Machine-learning estimates, not calculations

At the ML-predicted r²SCAN+rVV10 level, Fe3Al2Si4(021)/Si(110) (remark: this method failed a lab check: work of separation) shows a work of interfacial separation of 2.7 J/m2.